Machine-learning estimates, not calculations

tetragonal TaP(001)/cubic LaPd<sub>3</sub>(100) interface by ML-estimated r²SCAN+rVV10 => interfacial work of separation 4.44 J/m2
P63/mmc Ti2GaC(10-10) on P63/mmc Nb2AlC(10-10) by ML-estimated r²SCAN+rVV10 => interfacial work of separation 4.68 J/m2
hexagonal Co(10-10)/orthorhombic Sr<sub>2</sub>Si(010) interface by ML-estimated r²SCAN+rVV10 (remark: this method failed a lab check: work of separation) => interfacial work of separation 2.48 J/m2
orthorhombic AuSn<sub>4</sub>(010)/cubic Cu<sub>3</sub>Au(111) interface by ML-estimated r²SCAN+rVV10 => interfacial work of separation 1.77 J/m2
cubic Rb<sub>2</sub>PbCl<sub>6</sub>(111)/hexagonal CdSe(10-10) interface by ML-estimated r²SCAN+rVV10 => interfacial work of separation 0.27 J/m2
rhombohedral Ga<sub>2</sub>O<sub>3</sub>(01-12)/monoclinic YNbO<sub>4</sub>(010) interface by ML-estimated r²SCAN+rVV10 => interfacial work of separation 1.82 J/m2
orthorhombic IrGe(001)/B2 TbZn(110) interface by ML-estimated r²SCAN+rVV10 => interfacial work of separation 3.14 J/m2
Fm-3m Mg2Si(110) on I-42d CuGaS2(110) by ML-estimated r²SCAN+rVV10 => interfacial work of separation 0.99 J/m2
orthorhombic Ru<sub>5</sub>Si<sub>3</sub>(010)/monoclinic Cu<sub>6</sub>Sn<sub>5</sub>(110) interface by ML-estimated r²SCAN+rVV10 => interfacial work of separation 3.1 J/m2
R-3m MgCN2(11-20) on I41/a BaMoO4(101) by ML-estimated r²SCAN+rVV10 => interfacial work of separation 0.81 J/m2
TaN-terminated Ta<sub>2</sub>N(−12−11) (ε-Fe2N type) with a TiAl(101) overlayer by ML-estimated r²SCAN+rVV10 (remark: this method has passed no lab check, and failed one on pairs that react) => interfacial work of separation 3.89 J/m2
orthorhombic La<sub>2</sub>TiO<sub>5</sub>(001)/β-Mg<sub>2</sub>Si(111) interface by ML-estimated r²SCAN+rVV10 => interfacial work of separation 1.43 J/m2
tetragonal FePt(101)/orthorhombic TaVO<sub>5</sub>(100) interface by ML-estimated r²SCAN+rVV10 (remark: this method failed a lab check: work of separation) => interfacial work of separation 0.57 J/m2
hexagonal Ti(0001)/orthorhombic PtGe(101) interface by ML-estimated r²SCAN+rVV10 => interfacial work of separation 4.22 J/m2
hcp Er(0001)/hexagonal AlN(0001)A interface by ML-estimated r²SCAN+rVV10 (remark: this method failed a lab check: work of separation) => interfacial work of separation 3.72 J/m2
hexagonal Ta<sub>4</sub>AlC<sub>3</sub>(0001)/hexagonal Ti(0001) interface by ML-estimated r²SCAN+rVV10 => interfacial work of separation 4.92 J/m2
cubic TiN(100)/hexagonal YCuO<sub>2</sub>(11-22) interface by ML-estimated r²SCAN+rVV10 (remark: this method failed a lab check: work of separation) => interfacial work of separation 1.46 J/m2
P4/mmm TiAlN2(001) [rock salt (100)] on Pnnm CaBr2(100) by ML-estimated r²SCAN+rVV10 (remark: this method failed a lab check: work of separation) => interfacial work of separation 0.46 J/m2
face-centered cubic Ni(100)/cubic LaN(100) interface by ML-estimated r²SCAN+rVV10 (remark: this method failed a lab check: work of separation) => interfacial work of separation 1.9 J/m2
hexagonal YGa<sub>2</sub>(10-11)/orthorhombic BaZnF<sub>4</sub>(110) interface by ML-estimated r²SCAN+rVV10 (remark: this method failed a lab check: work of separation) => interfacial work of separation 1.14 J/m2
Cmc21 WP2(010) on P21/c Ba2TiO4(001) by ML-estimated r²SCAN+rVV10 (remark: this method failed a lab check: work of separation) => interfacial work of separation 0.55 J/m2
RuAl(110) on ZrN(110) (rock salt structure) by ML-estimated r²SCAN+rVV10 (remark: this method has passed no lab check, and failed one on pairs that react) => interfacial work of separation 3.55 J/m2
OsB<sub>2</sub>(210) (ruthenium diboride type) with a RuAl(110) overlayer by ML-estimated r²SCAN+rVV10 (remark: this method has passed no lab check, and failed one on pairs that react) => interfacial work of separation 3.79 J/m2
orthorhombic Ru<sub>5</sub>Si<sub>3</sub>(110)/face-centered cubic Pt(100) interface by ML-estimated r²SCAN+rVV10 => interfacial work of separation 4.88 J/m2